## tetragonal Bi5Ba8Br(101) surface (#82)
ML-DFT (r2SCAN) results
γ_surf: 0.48 J/m2